Learned estimates of DFT results for real and hypothetical materials.

ordered Cd0.5Zn0.5Te (110) surface (I-42d, tetragonal), from the bulk band edges
functional: ML-r2SCAN+rVV10
E_vac − E_VBM: 5.44 eV

Ba2MgMoO6 (Fm-3m), (210) surface, from the bulk band edges
functional: ML-HSE06
E_vac − E_VBM: 5.72 eV

CdYO4 (C2/c), (010) surface, from the bulk band edges
functional: ML-HSE06
E_vac − E_VBM: 6.85 eV

Gd8PbO13 (001) surface (C2/m, monoclinic), from the bulk band edges
functional: ML-HSE06
E_vac − E_VBM: 5.21 eV

barium chlorofluoride (BaClF) (C2/m, monoclinic), (11-2) surface plane, from the bulk band edges
functional: ML-r2SCAN
E_vac − E_VBM: 6.96 eV

SrK6I8 (100) surface (Fm-3m, cubic), from the bulk band edges
functional: ML-HSE06
E_vac − E_VBM: 6.32 eV

Li2Cs2GeS4 (011) surface (P-1, triclinic), from the bulk band edges
functional: ML-HSE06
E_vac − E_VBM: 4.91 eV

CdMgGe2As4 (123) surface (I-4, tetragonal), from the bulk band edges
functional: ML-HSE06
E_vac − E_VBM: 5.25 eV